- Au3In on diamond(110): ML-r2SCAN with HSE06 band edges (remark: this method failed a lab check) n-type Schottky barrier height 3.95 eV